trigonal GaNb₄Ti₂PC₄ [P-3] / ML-r²SCAN / interband ε2 (1.25 eV) 32.5
triclinic In₂Rh₃Ag₄ [P-1] / ML-r²SCAN / interband ε2 (1.25 eV) 26.2
rhombohedral PtTh [R32] / ML-r²SCAN / interband ε2 (1.25 eV) 34.2
Ta5Hf2Mn [Pbam] / ML-r²SCAN / interband ε2 (1.25 eV) 33.1
tetragonal IrSr₅Se₄ [I4/mmm] / ML-r2SCAN+rVV10 / interband ε2 (1.25 eV) 1.69
monoclinic Cu₂Pd₃Zr₂ [C2/m] / ML-r²SCAN / interband ε2 (1.25 eV) 25.8
Mg12Sc5NbZn13Ag3 [Cm] / ML-r²SCAN / interband ε2 (1.25 eV) 38.9
La5Ag3 [C2/m] / ML-r²SCAN / interband ε2 (1.25 eV) 35.5